a-TaO1.82N0.45 on GaN
functional: ML-r2SCAN with hybrid band edges
remark: a learned potential made the glass; this method failed a lab check
electron barrier: 0.81 eV

amorphous TiGeO3 on 4H-SiC
functional: ML-r2SCAN with hybrid band edges
remark: a learned potential made the glass; this method failed a lab check
electron barrier: 0.18 eV